formula, space group, case, functional, work function [eV]
Pd5Zn3, R-3m, (01-12) face, ML-r2SCAN, 4.61
LaCoIn2, Cmcm, (100) face, ML-r2SCAN, 3.84
Eu2VMoO8, I-4, (100) surface, ML-r2SCAN, 4.96
MoAuBe, Pnma, (001) face, ML-r2SCAN, 4.78